In place of calculations or measurements, all entries below give a machine-learned model's estimate of what the named method would yield. Some random noise has been added.

For Pt at an interstitial site trapped by a monovacancy with four Sb substituted in its first shell in Si-I, ML-estimated DFT-HSE06 gives the capture energy (drop in energy on adding one neutral interstitial to the neutral cluster) as 1.27 eV.
Evaluating the complex binding energy for neutral defects (positive means attraction) for Si-site As adjacent to Ge-site C (As<sub>Si</sub>–C<sub>Ge</sub>) in zinc-blende SiGe (an ordered alloy) with ML-estimated DFT-HSE06 gives 0.1 eV.
The binding energy E$_b$ (positive means attraction) for neutral defects for the Au$_{Si}$-Ni$_{Ge}$ associate in zinc-blende SiGe (No. 216, ordered arrangement of the alloy atoms), according to ML-estimated DFT-HSE06, is 0.30 eV.
The E_bind for neutral pair from neutral constituents (energy cost of separating the pair) for the Li_i-Pt_i complex in α-germanium, according to ML-estimated DFT-HSE06, is 1.2 eV.
The E_bind for neutral defects (energy released on pairing) obtained with ML-estimated DFT-HSE06 for the Sb(Ge)-Br(Si) associate in zinc-blende Si₀.₅Ge₀.₅ (an ordered alloy) is 1.50 eV.
What does ML-estimated DFT-HSE06 give for the binding energy (positive if they attract) (between neutral defects) of Cr on Si's site next to In on Si's site in zinc-blende SiGe (F-43m, an ordered alloy)? 0.28 eV.
The entry for a single O interstitial trapped by a single Bi4V defect in diamond-cubic Ge (Fd-3m, no. 227) (remark: all defects neutral) records the ML-estimated DFT-HSE06 interstitial trapping energy as 0.38 eV.
For the Zn<sub>Si</sub>-Bi<sub>Si</sub> complex in zinc-blende Si<sub>0.5</sub>Ge<sub>0.5</sub> (F-43m, #216, ordered alloy), ML-estimated DFT-HSE06 gives the pair binding energy (isolated defects minus complex) for neutral pair from neutral constituents as 1.3 eV.
ML-estimated DFT-HSE06 | a complex of one vacancy and three Be on adjoining lattice sites in diamond cubic Si (Fd-3m) | total binding energy (fully separated minus clustered, neutral charge states throughout) | 4.1 eV
For the (Br_Ge–Co_Ge) defect complex in germanium (Ge), ML-estimated DFT-HSE06 gives the binding energy (positive means attraction) for neutral pair from neutral constituents as 1.5 eV.
With exchange and correlation described by ML-estimated DFT-HSE06, the pair binding energy (neutral defects, positive = bound) for the Na_Ge–Na_Ge center in germanium is about 2.7 eV.
For Al on Si's site next to interstitial Au in zinc-blende SiGe (F-43m, an ordered alloy), the association energy for neutral pair from neutral constituents (isolated defects minus complex) at the ML-estimated DFT-HSE06 level of theory is 1.0 eV.
For the Cr interstitial trapped by a single N3V defect in Ge (remark: all defects neutral), we find the ML-estimated DFT-HSE06 incremental interstitial binding energy to be about 3.0 eV.
System: an interstitial Zn atom added to a vacancy decorated with three C on adjacent substitutional sites in diamond cubic Si (No. 227) (remark: all defects neutral); functional: ML-estimated DFT-HSE06; incremental interstitial binding energy: 4.9 eV.
